Estimated by a model fitted to DFT

{"formula": "orthorhombic PtGe2(101)/tetragonal SnO2(110) stack", "xc": "ML-predicted r²SCAN+rVV10", "remark": "this method failed a lab check: work of separation", "ideal work of separation (W_sep) [J/m²]": 1.37}
{"formula": "rhombohedral Bi(0001)/rhombohedral Sr2NI(10-14) stack", "xc": "ML-predicted r²SCAN+rVV10", "remark": "this method failed a lab check: work of separation", "ideal work of separation (W_sep) [J/m²]": 0.4}
{"formula": "tetragonal Zr3Te(100)/orthorhombic Ir3Si4(100) stack", "xc": "ML-predicted r²SCAN+rVV10", "ideal work of separation (W_sep) [J/m²]": 3.39}
{"formula": "NiAl(110) on Mo2C(101) (ζ-Fe2N structure)", "xc": "ML-predicted r²SCAN+rVV10", "remark": "this method has passed no lab check, and failed one on pairs that react", "separation work [J/m²]": 3.21}
{"formula": "kagome CoSn(20-21)/perovskite YScO3(110) stack", "xc": "ML-predicted r²SCAN+rVV10", "remark": "this method failed a lab check: work of separation", "ideal work of separation (W_sep) [J/m²]": 1.15}
{"formula": "bcc Ta(110)/tetragonal Sr4As2O(001) stack", "xc": "ML-predicted r²SCAN+rVV10", "remark": "this method failed a lab check: work of separation", "ideal work of separation (W_sep) [J/m²]": 1.48}
{"formula": "P-62m Pd2Si(10-10) on P2/c ScNbO4(110)", "xc": "ML-predicted r²SCAN+rVV10", "remark": "this method failed a lab check: work of separation", "ideal work of separation (W_sep) [J/m²]": 0.85}
{"formula": "orthorhombic IrSi(101)/TiSi2-type RuAl2(101) stack", "xc": "ML-predicted r²SCAN+rVV10", "remark": "this method failed a lab check: work of separation", "ideal work of separation (W_sep) [J/m²]": 3.7}
{"formula": "trigonal PtSe2(0001)/orthorhombic BaPd(010) stack", "xc": "ML-predicted r²SCAN+rVV10", "ideal work of separation (W_sep) [J/m²]": 1.04}
{"formula": "1T'-MoTe2(001)/orthorhombic Mo2C(101) stack", "xc": "ML-predicted r²SCAN+rVV10", "ideal work of separation (W_sep) [J/m²]": 1.85}
{"formula": "trigonal Co2AlSi2(0001)/monoclinic Ga2Se3(010) stack", "xc": "ML-predicted r²SCAN+rVV10", "remark": "this method failed a lab check: work of separation", "ideal work of separation (W_sep) [J/m²]": 0.77}
{"formula": "6H SiC(0001)B/orthorhombic InS(101) stack", "xc": "ML-predicted r²SCAN+rVV10", "ideal work of separation (W_sep) [J/m²]": 1.84}
{"formula": "tetragonal Nb5Si3(100)/cubic ScS(100) stack", "xc": "ML-predicted r²SCAN+rVV10", "ideal work of separation (W_sep) [J/m²]": 2}
{"formula": "hexagonal Sr(0001)/rhombohedral Ga2O3(01-12) stack", "xc": "ML-predicted r²SCAN+rVV10", "remark": "this method failed a lab check: work of separation", "ideal work of separation (W_sep) [J/m²]": 2.32}
{"formula": "hexagonal LaCu2(0001)/tetragonal ZrSiSe(001) stack", "xc": "ML-predicted r²SCAN+rVV10", "ideal work of separation (W_sep) [J/m²]": 1.66}
{"formula": "hexagonal HfB2(11-20)/monoclinic ZnWO4(110) stack", "xc": "ML-predicted r²SCAN+rVV10", "remark": "this method failed a lab check: work of separation", "ideal work of separation (W_sep) [J/m²]": 3.01}
{"formula": "PbFCl-type LaSF(101)/cubic SrTiO3(100) stack", "xc": "ML-predicted r²SCAN+rVV10", "ideal work of separation (W_sep) [J/m²]": 0.98}
{"formula": "rhombohedral RbTmO2(10-14)/antiperovskite K3OI(110) stack", "xc": "ML-predicted r²SCAN+rVV10", "ideal work of separation (W_sep) [J/m²]": 0.28}
{"formula": "rhombohedral SrNiF6(11-20)/cubic BeS(111)B stack", "xc": "ML-predicted r²SCAN+rVV10", "ideal work of separation (W_sep) [J/m²]": 1.42}
{"formula": "D0a TaNi3(010)/monoclinic HgCdO2(010) stack", "xc": "ML-predicted r²SCAN+rVV10", "remark": "this method failed a lab check: work of separation", "ideal work of separation (W_sep) [J/m²]": 3.25}
{"formula": "hexagonal NbB2(0001)/1T-PdTe2(0001) stack", "xc": "ML-predicted r²SCAN+rVV10", "ideal work of separation (W_sep) [J/m²]": 2.84}
{"formula": "CsCl-type PrHg(110)/monoclinic Ni3Sn4(100) stack", "xc": "ML-predicted r²SCAN+rVV10", "ideal work of separation (W_sep) [J/m²]": 2.5}
{"formula": "α2-Ti3Al(0001)/spinel ZnCr2O4(111) stack", "xc": "ML-predicted r²SCAN+rVV10", "remark": "this method failed a lab check: work of separation", "ideal work of separation (W_sep) [J/m²]": 3.31}
{"formula": "trigonal ZrTe2(0001)/cubic GaAs(100) stack", "xc": "ML-predicted r²SCAN+rVV10", "remark": "this method failed a lab check: work of separation", "ideal work of separation (W_sep) [J/m²]": 0.33}